La₂O₃(0001) [P3̄m1] deposited on RbCaF₃(100) [Pm3̄m] by ML-r2SCAN+rVV10 (remark: this method failed a lab check) → interface separation energy 0.82 J m⁻²
Rb₂LiScCl₆ [No. 225] by ML-r2SCAN+rVV10 → bulk elastic modulus 28.4 GPa